Calculated results with some random noise added

| compound | symmetry | system | theory | remark | result |
|---|---|---|---|---|---|
| 4H-SiC | P63mc | F on C's site next to interstitial F | approximate HSE | at or just beyond a band edge in HSE06 | trap level Et − Ev (0/−1) 2.98 eV |
| C | No. 227 | defect pair of O on a lattice site and Mg on a lattice site (OC–MgC) | approximate HSE | - | association energy (Mg_{C}[0] + O_{C}[0] ⇌ (Mg_{C}–O_{C})[0], isolated defects minus complex) 5.64 eV |